Approximate values from a learned model for possibly hypothetical materials (not first-principles results).

We ran ML-r²SCAN on the orthorhombic La3YV4O16(001) surface (space group C222) (from the bulk band edges) and found that its ionization energy is 6.6 eV.

We ran ML-r²SCAN on the monoclinic C19H12INO(110) surface (space group P21) (from the bulk band edges) and found that its ionization energy is 5.5 eV.

We ran ML-HSE on the trigonal Zn7Hg28Te2PtS41(11-20) surface (space group P3m1) (from the bulk band edges) and found that its ionization energy is 5.8 eV.

When the monoclinic C2O5(102) surface (space group P21) (from the bulk band edges) is calculated with ML-HSE, the ionization energy is 9.9 eV.

When the monoclinic Ra2TiO4(011) surface (space group P21/c) (from the bulk band edges) is calculated with ML-HSE, the ionization energy is 5.6 eV.

When the trigonal Li3NaP2O6F2(0001) surface (space group P-3m1) (from the bulk band edges) is calculated with ML-r²SCAN, the ionization energy is 6.5 eV.

When the (001) surface of Gd2O2(SO4) (space group C2/c) (from the bulk band edges) is calculated with ML-HSE, the ionization energy is 6.9 eV.

When the (11-20) surface of SiGe2Te7 (space group P63/m) (from the bulk band edges) is calculated with ML-r²SCAN, the ionization energy is 5.0 eV.

When the monoclinic KTeS6O2(100) surface (space group C2/m) (from the bulk band edges) is calculated with ML-HSE, the ionization energy is 5.7 eV.

When the trigonal Ba2SrO3(10-11) surface (space group P-3m1) (from the bulk band edges) is calculated with ML-HSE, the ionization energy is 3.8 eV.

We ran ML-r²SCAN on the trigonal SrCaRu2O8(01-13) surface (space group P-3m1) (from the bulk band edges) and found that its ionization energy is 5.8 eV.

We ran ML-HSE on the orthorhombic SiOCl(001) surface (space group Pmmn) (from the bulk band edges) and found that its ionization energy is 7.1 eV.